| Crystal | Symmetry | Method | Estimated band gap [eV] |
|---|---|---|---|
| rhombohedral LiAs | R-3 | ML-HSE06 with spin-orbit coupling | 0.87 |
| trigonal LaNiCuF6 | P-31c | ML-HSE06 hybrid DFT | 3.16 |
| tetragonal Ta2La2CaLi2SiO12 | I4_1/acd | ML-HSE06 hybrid DFT | 5.16 |
| Ag4Zn6F19 | C2 | ML-HSE06 hybrid DFT | 0.90 |
| orthorhombic Sr2BrCl3 | Amm2 | ML-HSE06 hybrid DFT | 6.19 |
| At2H4Au7C7F5 | P-1 | ML-HSE06 hybrid DFT | 1.17 |
| triclinic W5Na4S20 | P1 | ML-DD-RSH-CAM with spin-orbit coupling | 2.86 |
| tetragonal Ni3Y2P4 | P-4m2 | ML-HSE06 hybrid DFT | 0.00 |
| tetragonal BiZrSr | P4/nmm | ML-HSE06 hybrid DFT | 0.00 |
| rhombohedral Y5N6 | R-3c | ML-HSE06 hybrid DFT | 0.00 |
| tetragonal Zn4InBa2Si3 | P-4m2 | ML-HSE06 hybrid DFT | 0.00 |
| tetragonal Mg2Ge | P4/nmm | ML-HSE06 hybrid DFT | 0.00 |